Surrogate-model predictions

When diffusion of interstitial Pd in tetragonal tin(II) oxide (space group P4/nmm) (2+ charge state) is calculated with surrogate DFT-r2SCAN, the migration barrier is 0.93 eV.
When diffusion of interstitial C in θ-aluminum(III) oxide (space group C2/m) (2+ charge state) is calculated with ML-DFT-r2SCAN, the migration barrier is 1.33 eV.
When the H–vacancy pair moving on the Ge sublattice in Ge (germanium) (1+ charge state) is calculated with ML-predicted DFT-HSE06, the migration barrier is 1.26 eV.
When W migration by the interstitial mechanism in SnO2 (space group P42/mnm) (rutile, charge +5) is calculated with surrogate DFT-r2SCAN, the migration barrier is 1.41 eV.